According to ML-r2SCAN+rVV10, a-Si-S-Ge (20 at.% S and 19 at.% Ge, balance Si) (remark: a learned potential made the glass) has a density ρ of 3.22 g/cm^3.